Output of a DFT surrogate for materials that may not exist (not calculations)

At the ML-r2SCAN meta-GGA level, orthorhombic Cu<sub>2</sub>MgHfO<sub>4</sub> (#58) shows an estimated band gap of 2.4 eV.

According to ML-r2SCAN with HSE06's shift, a-Si<sub>0.74</sub>Al<sub>0.23</sub>La<sub>0.03</sub>O<sub>0.821</sub>N<sub>0.699</sub> (remark: a learned potential made the glass; this method failed a lab check) has an estimated Tauc bandgap E<sub>g</sub> of 5.3 eV.

At the ML-r2SCAN meta-GGA level, orthorhombic YHfCu<sub>10</sub> (#47) shows a heat of formation of -0.1 eV per atom.

According to ML-r2SCAN meta-GGA, K2LiGaP2 (Ibam) has a static ε<sub>r</sub> of 11.

According to ML-r2SCAN meta-GGA, the (011) surface of KLiTa2Sn2As3 (P21/m) has a specific surface energy of 0.5 J m⁻².

According to ML-r2SCAN meta-GGA, orthorhombic LiPuScS<sub>4</sub> (#74) has a hole effective mass m<sub>p</sub>* of 1.5 m_e.

According to an ML model of a learned potential, amorphous Si17Se76Ge7 has a density ρ of 3.5 g/cc.

According to ML-r2SCAN+rVV10, amorphous 45.9TiO<sub>2</sub>-14La<sub>2</sub>O<sub>3</sub>-26.8ZrO<sub>2</sub>-13.4Ta<sub>2</sub>O<sub>5</sub> (mol%) (remark: a learned potential made the glass) has an energy of formation ΔE<sub>f</sub> of -3.5 eV per atom.

According to ML-HSE06 + spin-orbit coupling, the Zn<sub>0.125</sub>Mg<sub>0.875</sub>Se<sub>0.875</sub>Te<sub>0.125</sub>/In<sub>x</sub>Ga<sub>1−x</sub>As (x = 0.3125) heterojunction grown on InAs(001) (remark: this method failed a lab check) has a band offset CBM(In<sub>0.3125</sub>Ga<sub>0.6875</sub>As) − CBM(Zn<sub>0.125</sub>Mg<sub>0.875</sub>Se<sub>0.875</sub>Te<sub>0.125</sub>) of -1.1 eV.

According to ML-r2SCAN+rVV10, a-W<sub>0.67</sub>Al<sub>0.25</sub>Si<sub>0.08</sub>O<sub>1.851</sub>N<sub>0.463</sub> (remark: a learned potential made the glass) has a density ρ of 5.8 g/cc.

At the ML-r2SCAN with HSE06's shift level, a-Si<sub>0.82</sub>Lu<sub>0.12</sub>Zr<sub>0.06</sub>O<sub>0.307</sub>N<sub>1.089</sub> (remark: a learned potential made the glass; this method failed a lab check) shows an estimated Tauc bandgap E<sub>g</sub> of 3.8 eV.

According to ML-r2SCAN meta-GGA, rhombohedral NiReF<sub>6</sub> (#148) has a hole effective mass m<sub>p</sub>* of 14 m_e.

At the ML-r2SCAN+rVV10 with HSE06 band edges level, antisite As on the Se sublattice (AsSe) in rhombohedral HgIn<sub>4</sub>As<sub>4</sub>Se (#160) (in the growth limit that most favours this defect) (remark: further charges may be stable) shows a defect formation energy at mid-gap of 0.7 eV.

According to ML-r2SCAN meta-GGA, ZrO<sub>2</sub> covered by crystalline Nb<sub>3</sub>HfN<sub>4</sub> (remark: a learned potential made the glass; this method failed a lab check) has an effective work function of the metal on the dielectric of 3.6 eV.

According to ML-DFT (PBEsol), orthorhombic In<sub>2</sub>Te<sub>3</sub>Os (#58) has an intrinsic resistivity at 300 K of 105 μΩ·cm.

According to ML-r2SCAN meta-GGA, Pt2GePSe2 (P21) has a heat of formation of -0.5 eV per atom.